formula	space group	theory	result
K2USe3	C2/m	ML-r2SCAN+rVV10	effective mass (holes) 9.2 m_0
C8H6N2O5W	P-1	ML-r2SCAN+rVV10	effective mass (holes) 7.8 m_0
KYMgCdSe2S2	R3m	ML-DFT-r2SCAN	effective mass (holes) 0.95 m_0
Li6HfGa4Te2S9	P1	ML-r2SCAN+rVV10	effective mass (holes) 1.68 m_0
SrAl2Te4	P4/nbm	ML-HSE06 with spin-orbit coupling where it matters, averaged at 300 K, over all directions	HSE06 mean hole effective mass mh* 0.59 m_0
antiperovskite Na3OBr	-	ML-DFT-r2SCAN	effective mass (holes) 5.0 m_0
Cs2KGaCl6	Fm-3m	ML-r2SCAN+U+rVV10	effective mass (holes) 3.13 m_0
Rb2Ba2US6	C2/m	ML-r2SCAN+rVV10	effective mass (holes) 2.55 m_0